Output of a DFT surrogate (not calculations).

We ran ML-r2SCAN on tetragonal Mn₃Pt intermetallic [I4/mmm] and found that its elastic stiffness constant C11 is 195 GPa. We ran ML-r2SCAN on cubic tin phosphide Sn₃P [Pm3̄n] and found that its elastic stiffness constant C11 is 100 GPa. When rhombohedral ErOF is calculated with ML-r2SCAN, the elastic stiffness constant C11 is 269 GPa. When HfMnTe2Se2 [P21/m] is calculated with ML-r2SCAN, the elastic stiffness constant C11 is 54 GPa. We ran ML-r2SCAN on rhombohedral YCrTiMo₂ intermetallic [R3̄m] and found that its elastic stiffness constant C11 is 194 GPa. We ran ML-r2SCAN on orthorhombic V₂CoGa intermetallic [Immm] and found that its elastic stiffness constant C11 is 243 GPa. When monoclinic La₈BiTePtSe₅ [P2/m] is calculated with ML-r2SCAN+rVV10, the elastic stiffness constant C11 is 104 GPa. When TaGaMoO7 [C2] is calculated with ML-r2SCAN, the elastic stiffness constant C11 is 225 GPa. We ran ML-r2SCAN on tetragonal lanthanum gallium silicide LaGa₃Si [P4mm] and found that its elastic stiffness constant C11 is 104 GPa. We ran ML-r2SCAN on orthorhombic SnMgMoAl intermetallic [Pmmm] and found that its elastic stiffness constant C11 is 167 GPa. When cubic Mg₂IrLi intermetallic [Fm3̄m] is calculated with ML-r2SCAN, the elastic stiffness constant C11 is 104 GPa. We ran ML-r2SCAN+rVV10 on rhombohedral barium protactinium selenide Ba₃Pa₂Se₈ [R3̄m] and found that its elastic stiffness constant C11 is 69 GPa. We ran ML-r2SCAN on hexagonal zirconium manganese germanide ZrMn₆Ge₆ [P6/mmm] and found that its elastic stiffness constant C11 is 288 GPa. When tetragonal YCuIn₂ intermetallic [I4/mmm] is calculated with ML-r2SCAN, the elastic stiffness constant C11 is 130 GPa. We ran ML-r2SCAN on orthorhombic In₃RuIr₂ intermetallic [Cmmm] and found that its elastic stiffness constant C11 is 311 GPa. When tetragonal Mn₃Ga intermetallic [I4/mmm] is calculated with ML-r2SCAN, the elastic stiffness constant C11 is 140 GPa.